Estimated by a model fitted to DFT

ML-r2SCAN+rVV10 run on trigonal Ag2F(01-11)/hexagonal YGa2(0001) stack finished: interface separation energy = 3.31 J/m^2
ML-r2SCAN+rVV10 run on cubic SiGe(110)/tetragonal ScVO4(101) stack finished: interface separation energy = 0.88 J/m^2
ML-r2SCAN+rVV10 run on Pt(001) on NiGe(011) (MnP structure) (remark: this method has passed no lab check, and failed one on pairs that react) finished: work of interfacial separation per unit area = 3.71 J/m^2
ML-r2SCAN+rVV10 run on fcc Al(110)/tetragonal Si3Ge(110) [diamond structure (100)] stack (remark: this method failed a lab check: work of separation) finished: interface separation energy = 1.93 J/m^2
ML-r2SCAN+rVV10 run on cubic ZnS(100)/rock-salt NdN(100) stack finished: interface separation energy = 1.46 J/m^2
ML-r2SCAN+rVV10 run on hexagonal Si3N4(10-10)/orthorhombic Bi2O2S(021) stack finished: interface separation energy = 1.5 J/m^2
ML-r2SCAN+rVV10 run on I41/amd ScVO4(100) on P63/mmc MoTe2(0001) finished: interface separation energy = 0.35 J/m^2
ML-r2SCAN+rVV10 run on cubic ScB12(110)/cubic LuS(100) stack finished: interface separation energy = 2.69 J/m^2
ML-r2SCAN+rVV10 run on Ag(111) on LaB6(111) (calcium hexaboride structure) (remark: this method has passed no lab check, and failed one on pairs that react) finished: work of interfacial separation per unit area = 1.32 J/m^2
ML-r2SCAN+rVV10 run on bcc Nb(110)/bcc Cr(110) stack finished: interface separation energy = 3.95 J/m^2
ML-r2SCAN+rVV10 run on orthorhombic RuB2(100)/orthorhombic BaAg2(011) stack finished: interface separation energy = 1.92 J/m^2
ML-r2SCAN+rVV10 run on V(110)/TaN-ended Ta2N(−12−11) (ε-Fe2N type) stack (remark: this method has passed no lab check, and failed one on pairs that react) finished: work of interfacial separation per unit area = 4.65 J/m^2